# Properties predicted by machine learning

With ML-r2SCAN+rVV10, we obtain for monoclinic InTeCl (indium telluride chloride) (P2_1/c, monoclinic) (at 300 K) a lattice contribution to the thermal conductivity of 1.02 W/m-K.
Calculations on trigonal PbYInCl6 (P-31c, trigonal) (at 300 K) with ML-r2SCAN+rVV10 yield a lattice contribution to the thermal conductivity of 0.44 W/m-K.
With ML-DFT (r2SCAN), we obtain for monoclinic Hg2Cd2OBr6 (P2/c, monoclinic) (at 300 K) a lattice contribution to the thermal conductivity of 0.44 W/m-K.
With ML-DFT (r2SCAN), we obtain for monoclinic Cd10SnGeS6O6 (C2/m, monoclinic) (at 300 K) a lattice contribution to the thermal conductivity of 1.18 W/m-K.